Estimates, from a fitted model

# ML-estimated longitudinal sound speed [km/s]; ML-estimated average volume per atom [Å³]
SrMg(CO3)2 (R-3), 6.5, 11.32
CdSnSb2, 3.49, 33.9
Er3ScCd6, 3.59, 23.7
NiGeO3, 7.3, 9.82
TiZnRh2C2, 6.2, 11.85
Sr0.75Ca0.25Mg2Sb2, 4.24, 29.6